Estimates for ideal, clean interfaces

AuZn(110)/orthorhombic BiVO4(010) interface / surrogate r²SCAN+rVV10 (remark: this method failed a lab check: work of separation) / work of separation (WoS): 0.81 J m-2
I4/mmm WSi2(101) on Pm-3m TbZn(110) / surrogate r²SCAN+rVV10 / work of separation (WoS): 3.06 J m-2
AlB2-type YSi2(10-10)/AlSb(100) interface / surrogate r²SCAN+rVV10 (remark: this method failed a lab check: work of separation) / work of separation (WoS): 1.05 J m-2
Ga(001)/LiBr(100) interface / surrogate r²SCAN+rVV10 (remark: this method failed a lab check: work of separation) / work of separation (WoS): 0.32 J m-2
I4/mcm TlInTe2(110) on P21/c As2S3(010) / surrogate r²SCAN+rVV10 / work of separation (WoS): 0.28 J m-2
NbAu2(10-10)/Ta(110) interface / surrogate r²SCAN+rVV10 / work of separation (WoS): 5.01 J m-2
Hf(0001) on SiO2(001) (α-cristobalite type) / surrogate r²SCAN+rVV10 (remark: this method failed a lab check: a work of adhesion's change between two substrates) / interfacial cleavage energy: 3.09 J m-2
NbTe4(110)/TaP(103) interface / surrogate r²SCAN+rVV10 / work of separation (WoS): 0.67 J m-2
Ti3InN(100)/tetragonal ZrO2(001) interface / surrogate r²SCAN+rVV10 (remark: this method failed a lab check: work of separation) / work of separation (WoS): 2.04 J m-2
cubic ZnS(111)A/Cs2SnCl6(111) interface / surrogate r²SCAN+rVV10 / work of separation (WoS): 0.38 J m-2
P6/mmm HfB2(10-11) on Fm-3m Na2S(111) / surrogate r²SCAN+rVV10 (remark: this method failed a lab check: work of separation) / work of separation (WoS): 0.6 J m-2
P6/mmm SrAg5(0001) on I41/amd Sn(110) / surrogate r²SCAN+rVV10 / work of separation (WoS): 1.66 J m-2
ScNi2(111)/Pd(111) interface / surrogate r²SCAN+rVV10 / work of separation (WoS): 4.79 J m-2
Cmcm Hf3AlN(001) on P63mc MoN(11-20) / surrogate r²SCAN+rVV10 / work of separation (WoS): 4.1 J m-2
Ti3Al(0001)/Ag2SeO4(001) interface / surrogate r²SCAN+rVV10 (remark: this method failed a lab check: work of separation) / work of separation (WoS): 6.24 J m-2
Ti5Si3(10-11)/LaRh2(110) interface / surrogate r²SCAN+rVV10 / work of separation (WoS): 4.13 J m-2
Pm-3m ZrRh3(111) on R-3c AlF3(0001) / surrogate r²SCAN+rVV10 (remark: this method failed a lab check: work of separation) / work of separation (WoS): 1.33 J m-2
CaI2(0001)/MgGeP2(110) interface / surrogate r²SCAN+rVV10 / work of separation (WoS): 0.18 J m-2
CaP(10-10)/HfGeTe4(010) interface / surrogate r²SCAN+rVV10 / work of separation (WoS): 0.83 J m-2
P4/nmm BiOCl(001) on P63/mmc BaAgP(10-10) / surrogate r²SCAN+rVV10 / work of separation (WoS): 0.36 J m-2
Y2Ti2O7(100)/ferroelectric orthorhombic ZrO2(100) interface / surrogate r²SCAN+rVV10 / work of separation (WoS): 2.16 J m-2
Pnma Ir2Si(001) on F-43m GaP(110) / surrogate r²SCAN+rVV10 (remark: this method failed a lab check: work of separation) / work of separation (WoS): 2.71 J m-2
PrCd(111)/TbHg(111) interface / surrogate r²SCAN+rVV10 / work of separation (WoS): 2.89 J m-2
RbSmO2(0001)/RbN3(100) interface / surrogate r²SCAN+rVV10 / work of separation (WoS): 0.35 J m-2